Cr1 Nb3 O12 Rh2 (Pc) was studied in ML-r2SCAN+U, where its calculated density equals 6.16 g/cm³.